{"compound": "Sc8Cr2As7Se3", "space_group": "P63/mmc", "method": "ML-r²SCAN", "shear modulus [GPa]": 57}
{"compound": "Hf3Bi on amorphous SiO2", "method": "ML-r²SCAN", "remark": "a learned potential made the glass; this method failed a lab check", "gate electrode EWF [eV]": 4.0}
{"compound": "bilayer VSiMg3", "method": "ML-r2SCAN+rVV10", "remark": "this method failed a lab check", "separation energy per unit area [J m-2]": 0.36}
{"compound": "AgSeO4", "space_group": "I-4", "method": "ML-r²SCAN", "hole effective mass mh* [mₑ]": 5}
{"compound": "Mg2Pt4AlSi3", "space_group": "P-4m2", "method": "ML-r²SCAN", "shear modulus [GPa]": 35}
{"compound": "BiCa2VO6", "space_group": "Pnma", "system": "(121) slab, from the bulk band edges", "method": "ML-r²SCAN", "ionization potential [eV]": 6.4}
{"compound": "Sn7H4AgNO2S2", "space_group": "P21/c", "method": "ML-r2SCAN+rVV10", "me* [mₑ]": 0.6}
{"compound": "CdZn2Be2S5", "space_group": "C2", "system": "V_S", "method": "ML-r2SCAN with HSE06 band edges", "remark": "further charges may be stable", "ε(+1/0) − Ev [eV]": 1.6}
{"compound": "monolayer GaSe on As(0001)", "method": "ML-r2SCAN+rVV10 with HSE06 band edges", "remark": "this method failed a lab check", "barrier height ΦBn [eV]": 1.0}
{"compound": "BiOF", "space_group": "Cmcm", "method": "ML-r2SCAN+U+rVV10 and HSE06", "high-frequency dielectric constant": 4.2}
{"compound": "Ta–Ge–Hf–La–O glass (9.6 at.% Ta, 8.2 at.% Ge, 7.9 at.% Hf, 7.2 at.% La and 67.1 at.% O)", "method": "ML-r²SCAN", "remark": "a learned potential made the glass", "zero-frequency dielectric constant": 16}
{"compound": "VGaFePd", "space_group": "Pmmm", "method": "ML-r²SCAN", "ħω_p [eV]": 3.7}